ML-DFT-HSE06 gives F on S's site in Zn4P6N12S in I-43m (remark: further charges may be stable) a trap level E_t − E_v (0/+) of 3.7 eV.

ML-DD-RSH-CAM gives interstitial In in InAl2Sb3 in P63mc (remark: further charges may be stable) a trap level E_t − E_v (0/+) of 1.4 eV.